Rough figures, taken from calculations and perturbed at random.

With exchange and correlation described by approximate r2SCAN+rVV10 with HSE06 band edges, the conduction offset (film less substrate) for orthorhombic Si2N2O(110) deposited on cubic Ca3BiN(110) is 2.1 eV.
The approximate r²SCAN data give the binding energy (positive if they attract) (N_O(+4) + v_O(+2) → N_O–v_O(+6)) for the nitrogen–vacancy complex (N_O–Vac_O) in monoclinic ZrO2 (remark: N_O–v_O(+6) may not be converged) as about -0.32 eV.
The approximate r2SCAN (VASP, unrelaxed, k points: 4, spin orbit: False) prediction for the shift of the electron barrier of Sn_Ge at the a-Ni0.50(Si,Ge)0.50/Si0.5Ge0.5 contact (plane 2, site 4, 2 Ge + 2 Si neighbours, sample 2) is about -0.2 eV.
Going by approximate HSE06, the binding energy (positive if they attract) (Cl_S(+1) + v_W(-2) → Cl_S–v_W(-1)) for the chlorine–vacancy complex (Cl_S–Vac_W) in tungstenite (WS2) (P63/mmc) should be about 2.38 eV.
When the fluorine–magnesium complex (F_O–Mg_Hf) in monoclinic HfO2 (P21/c) (remark: the host may rearrange around F_O–Mg_Hf(+1)) is treated with approximate HSE06, the metastable transition level below conduction band (+1/0) is about 3.9 eV.
For O in place of As or P at the interface of In0.5Ga0.5As on InP(001) (1.43×10¹⁴ per cm²), we find the approximate HSE06 segregation energy (from the interior of In0.5Ga0.5As) to be -0.20 eV.
Property: segregation energy (from the interior of Si); system: sulfur substituted for germanium or silicon at the interface of Si0.5Ge0.5 grown on Si(111) (0.65×10¹⁴ per cm²) (remark: the alloy is an ordered stand-in); approximate r²SCAN value: about -0.01 eV.
Approximate r2SCAN (Ansatz, on VASP's structure) predicts the segregation energy from the bulk for the Ga_Si defect coordinated to 2 Ge and 2 Si at site 1 in plane 3 of Si0.5Ge0.5/a-Ti0.50(Si,Ge)0.50 junction sample 3 to be -0.37 eV.
Question: For Vac_Ti-mediated Ta_Ti diffusion in C54 TiSi2 (Fddd), what is the migration barrier (in all three dimensions) in approximate r²SCAN? Answer: 4.5 eV.
